{"formula": "Na2 Pu2 S6 U1", "sg": "C2/m, no. 12", "xc": "ML-HSE06", "predicted E_gap [eV]": 1.99}